Within ML-r2SCAN+rVV10, In0.6Ga0.19Sn0.15Zn0.06O1.54 glass (remark: a learned potential made the glass) is found to have a density of 6.53 g/cm3.